Compound & Symmetry & Method & Elastic constant C13 [GPa] \\
\hline
MgBa5 & Cmmm & ML-r2SCAN & 5 \\
MgSrP & P63/mmc & ML-r2SCAN & 22 \\
C14H14CdSb2O5S2 & C2/c & ML-r²SCAN+rVV10 & 11 \\
AlPt4Mg5 & P4/mmm & ML-r2SCAN & 97 \\
Zn5Ni3Al2 & P4/mnc & ML-r2SCAN & 90 \\
Ag3C3VO8 & C2/m & ML-r²SCAN+U & 51 \\
Y6ZrBe2Cu3Ir4 & R3m & ML-r2SCAN & 82 \\
Ca6Ta3Ti21In5Ge & R3m & ML-r2SCAN & 46 \\